ML estimates for real and hypothetical materials (not simulated directly)

With ML-r²SCAN+rVV10 shifted to the HSE06 gap, we obtain for NaTlCa2Br6 [P1] an estimated E_onset − Eg of 0.087 eV.
With ML-r²SCAN shifted to the HSE06 gap with spin–orbit coupling, we obtain for SnCPH6Br3 [Pm] an α_dir(589 nm) of 1.2 per μm.
Calculations on Be₂Sr [Imma, #74] with ML-r2SCAN yield an interband imaginary permittivity ε″ at 5 eV of 2.70.
Calculations on GaAlLa₄Sb₂AsP [P2₁/m, #11] with ML-r²SCAN+rVV10 yield an elastic tensor component C44 of 43.8 GPa.
Calculations on Ni₅MnSb [P4/mmm, #123] with ML-r2SCAN yield a solar absorptivity of the opaque material of 34.4 %.
Calculations on Sr₅Se₂I₆ [C2/m, #12] with ML-r²SCAN+rVV10 yield a gap to the next-higher conduction band of 0.18 eV.
Calculations on In0.25Ga0.75As0.1875Sb0.8125/In0.25Al0.75As0.3125Sb0.6875 on InP(001) with ML-HSE06 with spin–orbit coupling yield an estimated band gap of In₀.₂₅Al₀.₇₅As₀.₃₁₂₅Sb₀.₆₈₇₅ of 1.20 eV.
With ML-r²SCAN, of the electrons alone, at long wavelengths, we obtain for SbAs3O9 [Cc] a refractive index anisotropy (Δn) of 0.089.
Calculations on FeBi₂Te₄ [R3̄m, #166] with ML-r²SCAN+rVV10 yield a magnetic moment per atom of 0.000 Bohr magnetons per atom.
With ML-r²SCAN+rVV10, we obtain for Th9H12RhN2O7 [P-1] an estimated minimum direct band gap of 0.65 eV.
With ML-r²SCAN+rVV10, we obtain for Cu₂TiTe₄ [C2/m, #12] a Young's modulus of elasticity of 53 GPa.
With ML-r²SCAN shifted to the HSE06 gap, we obtain for Mo₂Be₂O₅Br₂ [P4̄, #81] a n at 589 nm of 2.31.
Calculations on AlO₂ [C2/c, #15] with ML-r²SCAN+U yield an elastic tensor component C44 of 92.7 GPa.
With ML-r2SCAN, we obtain for Sc₄Y₄As₄PS₃ [P1, #1] a modulus of hydrostatic compression of 91 GPa.
Calculations on Nb₂HfYGe₂ [P4mm, #99] with ML-r2SCAN yield an imaginary part of the dielectric constant at a wavelength of 633 nm of 21.9.
Calculations on ScSe₂ [P1, #1] with ML-r²SCAN+rVV10 yield a F_vib including zero-point energy at 1000 K of -414 meV/atom.